orthorhombic KLuMo2O8 [Pbcn]
functional: ML-DFT (r2SCAN)
mean phonon frequency: 363 cm-1